A fitted model's guesses

When the (31-1) surface of IrS2 in C2/m (from the bulk band edges) is calculated with ML-r2SCAN+rVV10, the IP is 5.7 eV. We ran ML-HSE06 on the (001) face of AlVO4 (aluminum vanadate) in P2/c, #13 (from the bulk band edges) and found that its IP is 9.1 eV. We ran ML-r²SCAN on the (011) face of CaInO3 in Cmcm, #63 (from the bulk band edges) and found that its IP is 6.2 eV. We ran ML-r2SCAN+rVV10 on the (001) surface of Cs2HgCl4 in P21/m (from the bulk band edges) and found that its IP is 6.1 eV. When the (013) face of K2Sn2O3 in Pmmn, #59 (from the bulk band edges) is calculated with ML-HSE06, the IP is 3.9 eV. When the (11-20) surface of CsIrF6 in R-3 (from the bulk band edges) is calculated with ML-r²SCAN, the IP is 7.1 eV. When the (110) face of CuAs2O6 in C2/m, #12 (from the bulk band edges) is calculated with ML-HSE06, the IP is 8.9 eV. When the (10-10) face of Ag3Rh(CN)6 in P-31m, #162 (from the bulk band edges) is calculated with ML-r²SCAN, the IP is 6.8 eV.